* Na3Zn2Ta3 (Cmcm): ML-r2SCAN incompressibility 33.7 GPa
* In0.1875Ga0.8125As0.8125P0.1875/In0.3125Al0.6875As0.875P0.125, coherently strained to (110)-oriented MgS: ML-HSE06 + spin-orbit coupling (remark: this method failed a lab check) conduction band offset E_c(In0.3125Al0.6875As0.875P0.125) − E_c(In0.1875Ga0.8125As0.8125P0.1875) 0.14 eV
* Ba6CaP3N2 (Cmmm): ML-HSE06 predicted electronic band gap 0.00 eV
* BaCoNiP2 (I-4m2): ML-PBEsol bulk resistivity at room temperature 30.3 micro-ohm cm
* largely disordered Sc on amorphous Al2O3: ML-r2SCAN (remark: a learned potential made the glass) work of separation W_sep without relaxation 4.78 J m-2
* AgH14C10S5N3 (P-3): ML-r2SCAN+rVV10 electron effective mass m* 3.2 mₑ
* Na5Ca5Tl10Ag4 (P3): ML-r2SCAN shear modulus μ 14.7 GPa
* W (Pm-3n), dilute limit of Nb doping: ML-r2SCAN E_sol relative to the pure solute element 0.05 eV
* CaMoO4 (001)/HfB12 (100): ML-r2SCAN+rVV10 (remark: this method failed a lab check) work of separation per unit area 1.69 J m-2
* a-Ga8Ge4Te88: ML-r2SCAN+rVV10 (remark: a learned potential made the glass) E_form 0.04 eV atom⁻¹
* amorphous SiO2/HfO2 with a mixed-oxide dipole layer (50% Ca, 50% Sc): ML-r2SCAN (remark: a learned potential made the glass; this method failed a lab check; the HfO2 is largely crystalline) ΔV_T -0.524 V
* A15 Ta, dilute limit of Hf doping: ML-r2SCAN E_sol relative to the pure solute element 0.40 eV
* amorphous 68.1HfO2·25.5ZrO2·6.4Al2O3: ML-r2SCAN+rVV10 (remark: a learned potential made the glass) E_form -3.66 eV atom⁻¹
* a-Si0.61Ti0.39O1.714N0.19: an ML model of a learned potential ρ 2.85 g cm⁻³
* Zr6CoSb2 (P6_3/mmc): ML-r2SCAN predicted electronic band gap 0.00 eV
* Ba2Ac2Ag2TeS3F4 (P4mm): ML-r2SCAN hole effective mass m_p* 0.94 mₑ
* Ba3Ca2Ag4 (C2/m), neutral point defect Va(Ag), Ag-rich chemical potentials: ML-r2SCAN energy of formation 0.56 eV
* Sr3Ca2Cd5F20 (I-4): ML-r2SCAN isotopically pure average lattice thermal conductivity at 300 K (r2SCAN, BTE) 1.59 W m-1 K-1
* Au with Nb in solid solution (900 K): ML-r2SCAN ΔG_seg (bulk → GB) -0.18 eV
* Y6CrGe (P4/mmm): ML-r2SCAN predicted electronic band gap 0.00 eV
* I4/mcm Zr2Ni(101) on F-43m BN(100): ML-r2SCAN+rVV10 with HSE06 band edges (remark: this method failed a lab check) electron injection barrier 3.04 eV
* HgPbF6 (P21/m): ML-r2SCAN electron effective mass m* 0.46 mₑ
* KBa3Hf2NbO10 (Amm2): ML-r2SCAN (remark: without LO-TO splitting) top zone-centre optical mode 809 cm-1
* Ga0.1875In0.8125As/In0.4375Al0.5625P0.625Sb0.375, coherently strained to (001)-oriented InP: ML-HSE06 + spin-orbit coupling (remark: this method failed a lab check) conduction band offset E_c(In0.4375Al0.5625P0.625Sb0.375) − E_c(In0.8125Ga0.1875As) 1.01 eV